Learned estimates of DFT results for possibly hypothetical materials (not first-principles results)

ML-r2SCAN meta-GGA run on NaTa2Al (#59) finished: interband ε2 (2 eV) = 18
ML-r2SCAN meta-GGA run on BaLaAg3 (#63) finished: interband ε2 (2 eV) = 10
ML-r2SCAN meta-GGA run on RhAgP (#2) finished: interband ε2 (2 eV) = 17
ML-r2SCAN meta-GGA run on SrSi3Mo3 (#187) finished: interband ε2 (2 eV) = 20
ML-r2SCAN meta-GGA run on Sc6B2PS3 (C2/m) finished: interband ε2 (2 eV) = 9
ML-r2SCAN meta-GGA run on Ag4SF3 (#139) finished: interband ε2 (2 eV) = 1.4
ML-r2SCAN meta-GGA run on SrPt2GaSb (#6) finished: interband ε2 (2 eV) = 14
ML-r2SCAN meta-GGA run on CrMn5Ru2 (C2) finished: interband ε2 (2 eV) = 30